| Crystal | Symmetry | Functional | E_form [eV atom⁻¹] |
|---|---|---|---|
| ZnGa2AsPd | Pm | ML-r2SCAN+rVV10 | -0.29 |
| Ta5Fe3Pt6Rh10 | P4/mmm | ML-r2SCAN | -0.59 |
| C17H17NO3 | P2_1/m | ML-r2SCAN+U | -0.20 |
| LaTi4AlCo4Si6 | I4mm | ML-r2SCAN | -0.68 |